Estimated by a model fitted to DFT

When MgS(100)/Er2O2Se(01-11) is calculated with ML-predicted r2SCAN+rVV10, the interface separation energy is 1 J/m^2.

When hexagonal Co(10-10)/CdGeAs2(101) is calculated with ML-predicted r2SCAN+rVV10 (remark: this method failed a lab check: work of separation), the interface separation energy is 1.9 J/m^2.

When Pnma PtGe(001) on P4/nmm LaSF(101) is calculated with ML-predicted r2SCAN+rVV10 (remark: this method failed a lab check: work of separation), the interface separation energy is 0.8 J/m^2.

We ran ML-predicted r2SCAN+rVV10 on hexagonal La(0001)/TiAl(101) and found that its interface separation energy is 2.4 J/m^2.

When MgCu2(100)/LaSn3(110) is calculated with ML-predicted r2SCAN+rVV10, the interface separation energy is 2 J/m^2.

When Fd-3m ZnGa2O4(111) on P-62m NaO(0001) is calculated with ML-predicted r2SCAN+rVV10, the interface separation energy is 1.8 J/m^2.

We ran ML-predicted r2SCAN+rVV10 on Cd(0001)/Ti5Si3(10-10) and found that its interface separation energy is 2.3 J/m^2.

When Li(110) bonded to Si-terminated La2SiO5(010) is calculated with ML-predicted r2SCAN+rVV10 (remark: this method failed a lab check: a work of adhesion's change between two substrates), the work of interfacial separation per unit area is 1 J/m^2.